Estimates, from a fitted model

Columns: ML-estimated band-gap energy [electron volts]; ML-estimated formation enthalpy [eV/atom]; ML-estimated thermal conductivity [W/(m K)]; ML-estimated volume per atom V₀ [Å³]
Cs2SnI5.8Br0.2 | 1.29 -1.1 0.39 44.2
GeSb2Se5Sn | 0.87 -0.35 0.54 26.1
AgYSiS3.4Se0.6 | 2.85 -1.2 0.8 21.8
BaAl0.95Cr0.05BO3F2 | 4.64 -3.5 3.4 12.23
As2Co3O8 (P21/c) | 3.42 -1.5 3.5 12.01
CsAl3S5 (cesium aluminum sulfide) | 4.42 -1.5 1.4 25.8
RbV3NiO9 (rubidium vanadium nickel oxide) | 1.71 -2.2 2.0 15.24
Sr0.97Ca0.03Ge4As6O24 | 4.70 -1.8 4.6 13.08
SeSbS3 | 1.72 -0.15 1.2 25.1
EuKSe4Si | 1.45 -1.3 1.0 28.1
NbSe4 (niobium selenide) | 0.82 -0.61 2.1 24.3
Al2Rb2S3Se | 3.83 -1.5 1.0 28.0
Lu0.6Ho0.4VO4 | 3.66 -3.1 6.5 13.06
O6SiTe2 | 4.58 -1.8 3.2 13.86
K2As0.6F2.4Se6 (Pca21) | 2.00 -1.0 0.63 26.0
CeTl2P2S2.1Se4.9 | 1.89 -0.76 0.60 27.5
Ho0.92Yb0.08MnO3 (holmium ytterbium manganese oxide) | 1.35 -3.0 2.8 11.61
Cu2.07Zn1.06Ge0.86Si0.1Se3.8S0.2 (I-4) | 1.47 -0.46 2.3 21.5
K2La5H11C3O14 | 4.75 -2.0 1.5 11.95
MnCr2S0.15O5.85 | 1.04 -2.1 6.6 10.01
TiRu2As (titanium ruthenium arsenide) | 0.40 -0.65 16 13.86
Ga0.4In0.6P (gallium indium phosphide) (F-43m) | 1.83 -0.42 16 23.2
RbCeCdSe3 (rubidium cerium cadmium selenide) | 2.32 -1.6 1.0 31.3
Ce0.7Sm0.3O1.9 (cerium samarium oxide) | 3.14 -3.8 6.2 13.64